Formula; Space group; Functional; Maximum local spin magnetic moment μ_spin within a sphere [μ_B]
AgNiCl3; Cmcm; ML-r2SCAN+U; 1.67
Co8CrCu2; C2/m; ML-r2SCAN; 2.26